Task: estimate the ML-r²SCAN+rVV10 with HSE06 band edges result for a Ti3AlC(100) contact to WO3(001) (remark: this method failed a lab check).
Answer: n-type barrier height -0.94 eV

Task: estimate the ML-r²SCAN+rVV10 with HSE06 band edges result for I4/mcm Ta2Si(101) on P63/mmc K3Sb(0001) (remark: this method failed a lab check).
Answer: n-type barrier height -0.41 eV

Q: What does ML-r²SCAN+rVV10 with HSE06 band edges give for a TaS2(0001) contact to InGaSb2(100) [zincblende (110)] (remark: this method failed a lab check)?
A: The n-type barrier height is 0.26 eV.

Q: What does ML-r²SCAN+rVV10 with HSE06 band edges give for a CoSi2(111) contact to Te(10-10) (remark: this method failed a lab check)?
A: The n-type barrier height is 0.35 eV.